# Output of a DFT surrogate for possibly hypothetical materials

At the ML-DFT-r2SCAN level, Mo$_{2}$Pt$_{9}$Ga in P4/mmm shows a shear modulus of 86 GPa.

According to ML-r2SCAN+U, Ni$_{3}$(PS$_{4}$)$_{2}$ in P$\bar{1}$ has a shear modulus of 11 GPa.

At the ML-r2SCAN+rVV10 level, H$_{9}$C$_{15}$N$_{5}$Cl$_{6}$ in P222 shows a shear modulus of 5 GPa.

According to ML-DFT-r2SCAN, NiRhBi$_{2}$ in P$\bar{3}$m1 has a shear modulus of 42 GPa.

According to ML-DFT-r2SCAN, Y4CoMg3 in P4/mmm has a shear modulus of 28 GPa.

According to ML-DFT-r2SCAN, MnPd$_{5}$Cu$_{4}$ in I$\bar{4}$2d has a shear modulus of 53 GPa.

According to ML-r2SCAN+rVV10, ReB$_{2}$S$_{4}$ in P$\bar{1}$ has a shear modulus of 39 GPa.

According to ML-r2SCAN+U, Ag$_{2}$Ni$_{3}$Mn$_{3}$FePd(PO$_{4}$)$_{6}$ in C2 has a shear modulus of 48 GPa.

At the ML-DFT-r2SCAN level, Ta4VRu5 in P4/mmm shows a shear modulus of 84 GPa.

According to ML-DFT-r2SCAN, NaBaAuHgSb$_{2}$ in P$\bar{4}$m2 has a shear modulus of 20 GPa.

At the ML-r2SCAN+U level, Ca3(AsO4)2 in P-1 shows a shear modulus of 36 GPa.

According to ML-DFT-r2SCAN, CaLaCuGe$_{3}$ in Fmmm has a shear modulus of 50 GPa.

At the ML-DFT-r2SCAN level, Ti12In3Sn5Ge4Au3C6 in C2/m shows a shear modulus of 59 GPa.

At the ML-r2SCAN+rVV10 level, PrOBr in P4/nmm shows a shear modulus of 30 GPa.

According to ML-r2SCAN+rVV10, RbSbTeSe in R3m has a shear modulus of 18 GPa.

At the ML-r2SCAN+rVV10 level, CH$_{5}$ClCsO$_{3}$PZn in P2$_{1}$/c shows a shear modulus of 8 GPa.